Estimates for ideal, clean interfaces

Pnma CsPbBr3(010) on Fm-3m NaBr(100) by estimated r2SCAN+rVV10 -> ideal work of separation (W_sep) 0.4 J/m²
fcc Cu(100)/monoclinic Ir₄Si₅(001) junction by estimated r2SCAN+rVV10 -> ideal work of separation (W_sep) 3.2 J/m²